# ML estimates for materials that may not exist

We ran ML-r2SCAN on Ca2LuSbO6 [#225] and found that its estimated band gap is 4.09 eV.
We ran ML-r2SCAN+rVV10 on Ag2(SH)I [#11] and found that its estimated band gap is 1.63 eV.
We ran ML-r2SCAN on Sc3GaO6 [#148] and found that its estimated band gap is 5.04 eV.
We ran ML-r2SCAN on La5AlGe2 [#140] and found that its estimated band gap is 0.00 eV.
When NaGa3(H2PO3)6(HPO3)2 [#2] is calculated with ML-r2SCAN, the estimated band gap is 6.30 eV.
We ran ML-r2SCAN+rVV10 on Na3Tl2Br5 [#166] and found that its estimated band gap is 3.28 eV.
When RbCe2Hg3SbS11 [#8] is calculated with ML-r2SCAN+rVV10, the estimated band gap is 0.78 eV.
We ran ML-r2SCAN on CaMgAuGa [C2/m] and found that its estimated band gap is 0.00 eV.
When Pd8InSi2 [#71] is calculated with ML-r2SCAN, the estimated band gap is 0.00 eV.
When CsLiZnSe2 [#119] is calculated with ML-r2SCAN+rVV10, the estimated band gap is 2.50 eV.
When NbV2W3Mo6 [#65] is calculated with ML-r2SCAN, the estimated band gap is 0.00 eV.
We ran ML-r2SCAN on Na2TcO4F [#141] and found that its estimated band gap is 3.46 eV.